Learned estimates of DFT results for possibly hypothetical materials (not simulated directly):

a-(Hf0.65Zr0.25Ti0.1)O2 / ML-r2SCAN with HSE06's shift (remark: a learned potential made the glass; this method failed a lab check) / refractive index at 633 nm 2.148
AgSO2(AsO4) in P2_12_12_1 / ML-DFT (r2SCAN) / c-axis hole effective mass 15.5 mₑ